Machine-learning estimates, not calculations

1. cubic Y2O3 (Ia-3), complex formed by Lu at the Y position and Co in an interstitial position: surrogate HSE06 pairing energy for (Lu(Y)–Co(i)) (q = +2) from Lu(Y) (q = 0) + Co(i) (q = +2) (positive if bound) 0.09 eV